Surrogate-model predictions

With ML-r²SCAN+rVV10, we obtain for orthorhombic CaAg (001) deposited on δ-Ni<sub>2</sub>Si (001) a work of interfacial separation of 2.45 J/m2.
Calculations on hexagonal AuSn (0001) deposited on bcc Cs (110) with ML-r²SCAN+rVV10 yield a work of interfacial separation of 0.93 J/m2.
Calculations on P63/mmc VP(10-10) on Fm-3m GeTe(111) with ML-r²SCAN+rVV10 (remark: this method failed a lab check: work of separation) yield a work of interfacial separation of 0.81 J/m2.
Calculations on Pm-3m LaPd3(110) on P63/mcm Zr5Si3(10-11) with ML-r²SCAN+rVV10 yield a work of interfacial separation of 3.65 J/m2.
With ML-r²SCAN+rVV10, we obtain for R-3m Sb(0001) on Fm-3m TiC(100) a work of interfacial separation of 0.7 J/m2.
With ML-r²SCAN+rVV10, we obtain for tetragonal LaOCl (001) deposited on NaCl-type LiH (100) a work of interfacial separation of 0.23 J/m2.
Calculations on pyrite-type PdAs<sub>2</sub> (110) deposited on monoclinic Pt<sub>6</sub>Si<sub>5</sub> (001) with ML-r²SCAN+rVV10 yield a work of interfacial separation of 2.16 J/m2.
With ML-r²SCAN+rVV10, we obtain for orthorhombic V<sub>2</sub>C (110) deposited on trigonal Ti<sub>2</sub>O (01-11) a work of interfacial separation of 3.62 J/m2.